Estimated by a model fitted to DFT

compound, space group, case, functional, result
4H-SiC, P63mc, N on C's site next to interstitial Fe, ML-hybrid DFT (HSE06), pair binding energy for N(C)^{+1} + Fe(i)^{+1} ⇌ (N(C)–Fe(i))^{+2} (isolated defects minus complex) -0.51 eV
zinc-blende gallium monoarsenide, -, Cd(Ga)-Sr(Ga) associate, estimated hybrid DFT (HSE06), pair binding energy for Cd(Ga)^{-1} + Sr(Ga)^{+1} + h⁺ ⇌ (Cd(Ga)–Sr(Ga))^{+1} (isolated defects minus complex) 0.37 eV
wurtzite gallium mononitride, No. 186, Mn-on-Ga substitution complexed with vanadium in an interstitial position, ML-estimated hybrid DFT (HSE06), pair binding energy for Fermi energy at the valence band edge (isolated defects minus complex) -0.66 eV
zinc-blende ZnS, F-43m, Si on Zn's site next to interstitial F, ML-predicted hybrid DFT (HSE06), pair binding energy for Fermi energy at mid-gap (isolated defects minus complex) 1.15 eV